{"compound": "Yb₆ZrZn₅Cu", "space_group": "#194", "method": "ML-DFT (r2SCAN)", "vibrational free energy at 200 K [meV atom⁻¹]": -19.7}